Q: What does ML-RPBE give for the rhombohedral AlMn₅Ca₃B₁₃ (0001) surface (R3m, rhombohedral)?
A: The RPBE ΔE_ads(*Cl) is -2.23 eV.

Q: What does ML-r2SCAN+rVV10 give for the zinc–arsenic anti-site defect pair in orthorhombic Zn₆As₃PS₁₂ (C222, orthorhombic) (charge: 0)?
A: The energy cost of swapping two nearby atoms is 1.65 eV.

Task: estimate the ML-r2SCAN+rVV10 result for PbI₂ monolayer contacted by Pb(100).
Answer: rigid work of separation 0.22 J m⁻²

Q: What does ML-r2SCAN+rVV10 with HSE06 band edges give for the Au(100)/Cd₂SiO₄(11-20) [R-3] contact (remark: this method failed a lab check)?
A: The electron barrier height is 1.19 eV.